Learned estimates of DFT results for possibly hypothetical materials.

[ML-r2SCAN shifted to the HSE06 gap] Bi3 Ca2 Mg2 [P1]: refractive index at 589 nm = 4.02
[ML-r2SCAN shifted to the HSE06 gap with spin–orbit coupling] K2 Pb1 Rb6 Te6 [P21]: refractive index at 589 nm = 2.24
[ML-r2SCAN shifted to the HSE06 gap] Cd1 Ir1 O6 Se1 [P-31c]: refractive index at 589 nm = 2.00
[ML-r2SCAN shifted to the HSE06 gap] CsNb(AsO4)2 [C2/m]: refractive index at 589 nm = 1.80
[ML-r2SCAN+U+rVV10 shifted to the HSE06 gap] F8 Mo2 O1 [P1]: refractive index at 589 nm = 2.03
[ML-r2SCAN shifted to the HSE06 gap with spin–orbit coupling] Cd4 Se3 Te1 [R3m]: refractive index at 589 nm = 2.70
[ML-r2SCAN shifted to the HSE06 gap] Ag1 Nb1 O8 Sb2 [P-3m1]: refractive index at 589 nm = 1.99
[ML-r2SCAN+rVV10 shifted to the HSE06 gap] Ba(IO3)2 [P21]: refractive index at 589 nm = 1.94
[ML-r2SCAN+rVV10 shifted to the HSE06 gap] Cd2 Ga3 P3 Se2 [C2]: refractive index at 589 nm = 3.15
[ML-r2SCAN+rVV10 shifted to the HSE06 gap] Bi2Pt3S6 [P-3m1]: refractive index at 589 nm = 4.47
[ML-r2SCAN shifted to the HSE06 gap] CsBr2F7 [P21/c]: refractive index at 589 nm = 1.68
[ML-r2SCAN shifted to the HSE06 gap] Er2 O11 Te4 [C2/c]: refractive index at 589 nm = 2.14
[ML-r2SCAN+U shifted to the HSE06 gap] N1 O6 Sb1 Sc1 [P1]: refractive index at 589 nm = 2.00
[ML-r2SCAN+rVV10 shifted to the HSE06 gap] Br1 Cl12 F1 Nb6 Te2 [P3m1]: refractive index at 589 nm = 2.49
[ML-r2SCAN shifted to the HSE06 gap] N5 Pa1 U1 [C2/c]: refractive index at 589 nm = 3.49
[ML-r2SCAN shifted to the HSE06 gap] Cu2 Ir1 K3 O6 [C2/m]: refractive index at 589 nm = 2.47
[ML-r2SCAN+rVV10 shifted to the HSE06 gap] K1 Rb2 S4 [C2/m]: refractive index at 589 nm = 1.97
[ML-r2SCAN+U shifted to the HSE06 gap] Sr3NiO4 [R-3c]: refractive index at 589 nm = 1.94
[ML-r2SCAN shifted to the HSE06 gap] Ca2 N4 Si1 Ti1 [Pbca]: refractive index at 589 nm = 2.41
[ML-r2SCAN+rVV10 shifted to the HSE06 gap] Cd2 K2 Sr1 Te4 [C2/m]: refractive index at 589 nm = 2.67
[ML-r2SCAN+rVV10 shifted to the HSE06 gap] Cd3 Cr2 I4 S4 [P1]: refractive index at 589 nm = 2.64
[ML-r2SCAN shifted to the HSE06 gap] O11 Sb2 Zn6 [P1]: refractive index at 589 nm = 1.99
[ML-r2SCAN shifted to the HSE06 gap] Ba1 F6 Sr1 Zn1 [P-31c]: refractive index at 589 nm = 1.44
[ML-r2SCAN shifted to the HSE06 gap] Cl4 Fr3 O12 Tl1 [R3m]: refractive index at 589 nm = 1.69